Estimates from a network trained on simulations for possibly hypothetical materials

We ran ML-r²SCAN+rVV10 on Zn5O4S [P3m1] and found that its compression modulus is 135 GPa. When ScAsS [P4mm] is calculated with ML-r2SCAN meta-GGA, the modulus of elasticity in shear is 56 GPa.